* CaSnF6 (Fm-3m), Sb on Sn's site: ML-r²SCAN with HSE06 band edges (remark: further charges may be stable) (+/0) defect level above the top of the valence band 5.66 eV
* Al2ZnRh4 (R-3): ML-r²SCAN Drude plasma energy ħΩ_p 3.70 eV